Predictions of a model fitted to DFT for known or invented materials

| formula | space group | system | theory | migration barrier Em [eV] |
|---|---|---|---|---|
| Ta2Te3 | C2/m, monoclinic | diffusion of interstitial Te, path: the easiest | ML-r2SCAN+rVV10 on a learned potential's paths | 0.3 |
| GeIrO2 | P-3, trigonal | O vacancy hopping, path: the easiest | ML-r2SCAN on a learned potential's paths | 1.9 |
| SrZrO3 | Pnma | Sr migration by the vacancy mechanism, charge: 2, path: the easiest | ML-HSE06 on a learned potential's paths | 3.3 |
| HfB2 (hafnium diboride) | P6/mmm, hexagonal | B vacancy hopping, path: the easiest | ML-r2SCAN on a learned potential's paths | 2.0 |
| YTe (yttrium monotelluride) | P6_3/mmc, hexagonal | diffusion of interstitial Y, path: the easiest | ML-r2SCAN on a learned potential's paths | 1.0 |
| Na2CdSi2O6 | Pmn21 | Si migration by the vacancy mechanism, charge: 3, path: the easiest | ML-r2SCAN on a learned potential's paths | 1.9 |
| LiMn2Ga6Pt3 | P-1, triclinic | Mn vacancy hopping, path: the easiest | ML-r2SCAN on a learned potential's paths | 1.5 |
| Yb3Sc5O12 | Ia-3d | Yb migration by the interstitial mechanism, charge: 3, path: the easiest | ML-HSE06 on a learned potential's paths | 1.5 |
| TaNbC2 | Fd-3m, cubic | diffusion of interstitial Ta, path: the easiest | ML-r2SCAN on a learned potential's paths | 1.2 |
| Ca3BiN | Pm-3m, cubic | diffusion of interstitial Ca, ion charge: 2, path: the easiest | ML-HSE06 on a learned potential's paths | 0.3 |
| BaCaCo2Si2 | P4/n, tetragonal | Co vacancy hopping, path: the easiest | ML-r2SCAN on a learned potential's paths | 1.8 |
| RhPd6Cu | P4/mmm, tetragonal | diffusion of interstitial Rh, path: the easiest | ML-r2SCAN on a learned potential's paths | 0.5 |
| BaGe3 | P6_3/mmc, hexagonal | diffusion of interstitial Ge, path: the easiest | ML-r2SCAN on a learned potential's paths | 0.2 |
| SbBO3 | P2_1/c, monoclinic | diffusion of interstitial O, ion charge: 2, path: the easiest | ML-r2SCAN+rVV10 on a learned potential's paths | 0.6 |
| Ba3GeSe4 | Pmm2, orthorhombic | Ba vacancy hopping, ion charge: 2, path: the easiest | ML-HSE06 on a learned potential's paths | 1.0 |
| C18H28CoN14O2S2 | P-1, triclinic | Co vacancy hopping, ion charge: 1, path: the easiest | ML-HSE06 on a learned potential's paths | 1.5 |
| NpTeO6 | R-3, rhombohedral | Te vacancy hopping, ion charge: 3, path: the easiest | ML-r2SCAN on a learned potential's paths | 2.8 |
| SrNaScTe2S | Cmcm, orthorhombic | diffusion of interstitial Na, ion charge: 1, path: the easiest | ML-HSE06 on a learned potential's paths | 0.3 |
| V3Zn3N | Fd-3m | N migration by the vacancy mechanism, path: the easiest | ML-r2SCAN on a learned potential's paths | 3.2 |
| Sr8HfTi7O24 | I4mm, tetragonal | O vacancy hopping, ion charge: -2, path: the easiest | ML-r2SCAN on a learned potential's paths | 0.6 |
| face-centered cubic palladium | - | diffusion of interstitial Pd, path: the easiest | ML-r2SCAN on a learned potential's paths | 0.3 |
| CsScTe2 | P-3m1, trigonal | Sc vacancy hopping, ion charge: 3, path: the easiest | ML-HSE06 on a learned potential's paths | 1.4 |
| Lu2V6Si7Ge | P42/mnm | Si migration by the vacancy mechanism, path: the easiest | ML-r2SCAN on a learned potential's paths | 1.0 |
| Li3Y3SnF16 | P-4 | F migration by the interstitial mechanism, charge: 2, path: the easiest | ML-r2SCAN on a learned potential's paths | 0.3 |